Surrogate-model predictions

formula, space group, case, method, remark, result
tetragonal SrTiO3, I4/mcm, nearest-neighbour pair of the Zr_Sr substitutional defect and Na at an interstitial site, ML-predicted HSE06, shallow levels aren't counted, transition level for +3/+2 relative to the VBM 3.22 eV
cubic BN, -, complex of a C atom occupying a N site and a Ni_i interstitial, ML-estimated HSE06, shallow levels aren't counted, 0/-1 level relative to the VBM 4.34 eV